None of the values below was calculated or measured; each is a machine-learned estimate of what the named method would yield. Some random noise has been added.

The ML-HSE06 value of the defect-pair binding energy for the Zr_i defect adjacent to a single Na atom replacing Ga in wurtzite GaN (remark: all defects neutral) is 6.9 eV.
For bulk hexagonal BN with an extra H atom between lattice sites sitting right next to Li at a site normally held by B, the defect-pair binding energy (all species neutral, positive for attraction) expected from ML-HSE06 is about 5.9 eV.
Applied to S substituting for Si at an interface site in the amorphous Lu0.8Ti0.2O1.6/Si(001) stack (remark: an idealized interface; a learned potential made the glass), ML-r2SCAN gives the interfacial segregation energy (energy at the preferred interface site, taking the semiconductor interior as zero) as -1.3 eV.
For a system consisting of the Ga-on-Si substitution where TiAl (L10) meets SiGe(110) (remark: an idealized interface), the ML-r2SCAN segregation energy per dopant atom is about -0.1 eV.
ML-r2SCAN+rVV10 | Co(0001) on MgGa2O4(001) (spinel structure) with H at 5.8 atoms per nm² between them (remark: this method failed a lab check: a work of adhesion's change between two substrates) | relaxed separation work | 0.6 J/m2
[ML-r2SCAN] The interface segregation energy for Sb on a host lattice site in the interfacial region of PdGe (MnP type)/Ge(001) (remark: an idealized interface) is -1.3 eV.
Note that the ML-r2SCAN dopant segregation energy (positive if the dopant prefers the semiconductor interior to every interface site) for one Pt atom in an interstitial position at the interface of Si(001) with an overlayer of amorphous Y0.8Al0.2O1.5 (remark: an idealized interface; a learned potential made the glass) is about -1.07 eV.
Within ML-HSE06, the total binding energy (energy released on assembling the neutral cluster from isolated neutral defects) for the vacancy-dopant cluster Se2As2V in Ge comes to 7.7 eV.
For interstitial W at the interface between amorphous Ca0.8Ge0.2O1.2 and SiGe(001) (remark: an idealized interface; a learned potential made the glass), ML-r2SCAN gives the segregation energy (energy change on moving the dopant from inside the semiconductor to its most stable interface site) as about -0.2 eV.
Evaluating the binding energy (drop in energy from two distant neutral defects to one neutral pair) for substitutional Ni on the Si site immediately neighbouring a substitutional Mg atom in Si (Fd-3m) with ML-HSE06 gives 1.3 eV.
If ML-r2SCAN is used for a substitutional Mg atom sitting between the Sn film and the Si(001) surface (remark: an idealized interface), the resulting segregation energy (energy change on moving the dopant from inside the semiconductor to its most stable interface site) is about -2.3 eV.
For one C atom in place of a host As atom and an extra Cl atom between lattice sites in adjacent positions in the zinc-blende GaAs lattice, ML-HSE06 gives the pair dissociation energy (energy needed to split the neutral pair into isolated neutral defects) as about 1.51 eV.
The interfacial work of separation that ML-r2SCAN assigns to the interface between Rh(001) and polar orthorhombic hafnia-type ZrO2(100) containing 9.7e14 atoms/cm² of F (remark: not checked against measurements) is about 1.1 J/m².
